Surrogate-model predictions

Crystal, Theory, Work per unit area to separate the interface into two free surfaces [J m⁻²]
cubic Y2O3(110) with a CsCl-type TlCl(110) overlayer, estimated r2SCAN+rVV10, 1.1
hexagonal LaBr3(10-10) with a trigonal La2O3(0001) overlayer, estimated r2SCAN+rVV10, 0.5
FeB-type ZrGe(001) with a trigonal Ta2C(10-10) overlayer, estimated r2SCAN+rVV10, 3.9
hexagonal AlN(0001)A with a hexagonal K3Sb(0001) overlayer, estimated r2SCAN+rVV10, 1.1